Machine-learning estimates, not calculations

{"compound": "cubic O3Sc2", "space_group": "No. 206", "system": "Ge_{Sc}-Si_{Sc} complex", "method": "surrogate HSE06", "binding energy (positive if they attract) (Ge_Sc(+1) + Si_Sc(+1) → Ge_Sc–Si_Sc(+2)) [eV]": 0.28}
{"compound": "wurtzite BeO", "system": "Mg_{Be}-Mo_{Be} complex", "method": "surrogate HSE06", "remark": "shallow levels aren't counted", "transition level above valence band (-2/-4) [eV]": 9.23}
{"compound": "sapphire (Al2O3)", "system": "Cd_{Al}-Cl_{O} complex", "method": "ML-estimated HSE06", "remark": "shallow levels aren't counted", "transition level above valence band (0/-2) [eV]": 8.04}
{"compound": "hexagonal La2O3", "system": "Ta_{i} diffusion, 5+ charge state", "method": "ML-HSE06", "migration barrier [eV]": 1.88}
{"compound": "monoclinic GaInO4Zn", "space_group": "No. 10", "system": "Lu_{In}-Ti_{In} complex, an ordered alloy", "method": "ML-estimated HSE06", "binding energy (positive if they attract) (between neutral defects) [eV]": 0.13}
{"compound": "wurtzite ZnO", "space_group": "P63mc", "system": "B on Zn's site next to interstitial Zn", "method": "estimated HSE06", "binding energy (positive if they attract) (Fermi level at the conduction band's bottom) [eV]": 0.89}
{"compound": "zinc blende AsGa", "space_group": "No. 216", "system": "B_{Ga}-Nb_{Ga} complex", "method": "ML-estimated HSE06", "remark": "shallow levels aren't counted", "transition level above valence band (+2/+1) [eV]": 0.36}
{"compound": "diamond (C)", "system": "B_{C}-Si_{C} complex", "method": "estimated HSE06", "binding energy (positive if they attract) (B_C(-1) + Si_C(0) → B_C–Si_C(-1)) [eV]": -1.37}